Estimates, from a fitted model

ML-estimated elastic constant C44 [GPa]:
Cu(BrO3)2: 17
Fe0.64Ni0.36: 100
MnZnF4: 35
GeTe0.85Se0.15: 33
Ta0.14W0.86: 140
GdO2: 72
HfCaF6: 10
Mg0.77Ni1.23: 56
Ag0.94Hg0.06: 39
W2In2FeTiSe12: 17
V0.41Co0.59 (Fm-3m): 110
W3Sb5.45S1.55: 59
TmNi2Au2C: 43
InMn9As7: 32
ErSi2: 44
Mo0.6Au1.4: 69